Estimates, from a fitted model

# ML-estimated bulk modulus [GPa]; ML-estimated volume per atom [Å³/atom]; ML-estimated Debye temperature [K]; ML-estimated Young's modulus [GPa]
KEuFe4N4: 96 13.5 395 144
ScZn2Ga: 86 16.6 367 130
Mg0.59Fe0.41O: 159 9.7 667 213
FeSi0.98P0.02: 182 11.2 682 309
SbGeBr: 23.3 31 178 32.5
WMg2: 82 19.1 322 117
CrO0.05Se0.95: 71 17.9 236 59
AgNiAsO4: 98 12.0 349 92
Zn2VO3(PO4) (Cm): 83 11.9 424 99
AuB6: 198 8.6 629 302
Sc0.25Si0.75F3.5: 19.3 14.3 342 38.9
GdTi2Ge2: 96 19.1 349 145
Sr3AuNb: 29.7 35 150 32.7
ZnP2CS2: 24.7 20 261 36.6
Ta3O7: 152 11.9 416 215
BaGe(SiO3)3: 125 13.1 560 159